Estimates from a network trained on simulations for real and hypothetical materials (not first-principles results):

ML-r²SCAN predicts that Mg12Ti2AlGa (Pbam) has a hydrostatic bulk modulus of 50 GPa.